Estimates for ideal, clean interfaces

| compound | method | remark | interface separation energy [J/m^2] |
|---|---|---|---|
| fcc Pt(111) covered by cubic Ir(110) | surrogate r2SCAN+rVV10 | - | 4.65 |
| orthorhombic RbO(011) covered by monoclinic HgCdO<sub>2</sub>(010) | surrogate r2SCAN+rVV10 | - | 0.45 |
| orthorhombic LaGaO<sub>3</sub>(100) covered by tetragonal InGaP<sub>2</sub>(112) [zincblende (110)] | surrogate r2SCAN+rVV10 | - | 1.48 |
| Cmmm Ta5B6(010) on Pnma BeAl2O4(010) | surrogate r2SCAN+rVV10 | this method failed a lab check: work of separation | 1.53 |